Machine-learning estimates, not calculations

ML-r²SCAN+rVV10 predicts that WC-type ZrTe(11-20) grown on marcasite-type OsSb₂(010) (remark: this method failed a lab check: work of separation) has an ideal work of separation of 1.35 J/m2.

ML-r²SCAN+rVV10 gives SnO2-ended BaSnO₃(001) covered by Ir(001) (remark: this method failed a lab check: a work of adhesion's change between two substrates) an ideal work of separation of 2.37 J/m2.

ML-r²SCAN+rVV10 predicts that tetragonal WSi₂(110) grown on hexagonal K₃As(10-10) (remark: this method failed a lab check: work of separation) has an ideal work of separation of 0.97 J/m2.

ML-r²SCAN+rVV10 predicts that cubic CeO₂(111) grown on cubic BP(111)B has an ideal work of separation of 1.19 J/m2.